Surrogate-model predictions for possibly hypothetical materials (not simulated directly):

crystal; space group; functional; highest shear-mode piezoelectric charge coefficient [pC/N]
TiBa4As4; P-43n; ML-r2SCAN+rVV10 and r2SCAN; 11.1
Al7S10; R32; ML-r2SCAN+rVV10 and r2SCAN; 4.4
Ag3Ga5P6; I-43m; ML-DFT (r2SCAN); 3.4
MgBe6HgTe8; P-43m; ML-r2SCAN+rVV10 and r2SCAN; 3.5
CaNaAs; P-62m; ML-r2SCAN+rVV10 and r2SCAN; 4.1
CdSrS2; Pmn2_1; ML-r2SCAN+rVV10 and r2SCAN; 29.3
ScSrRbS3; Pmm2; ML-DFT (r2SCAN); 6.3
CdSeHCl; P6_3mc; ML-r2SCAN+rVV10 and r2SCAN; 19.2
LuPtSb; F-43m; ML-DFT (r2SCAN); 5.2
InIr2Ta2Sb; I-42d; ML-DFT (r2SCAN); 9.3
KCaSiO3(OH); P21; ML-DFT (r2SCAN); 2.67
CdMnFe4O8; F-43m; ML-r2SCAN+U and HSE06; 1.68
ZnAg4P12; P2_1; ML-r2SCAN+rVV10 and r2SCAN; 6.0
CsMn2Hg4Te5Se2; P21; ML-r2SCAN+rVV10 and HSE06; 11.4
GaInMgS4; I-4; ML-r2SCAN+rVV10 and r2SCAN; 12.2
LuNbO4 (lutetium niobate); Pnc2; ML-DFT (r2SCAN); 23.4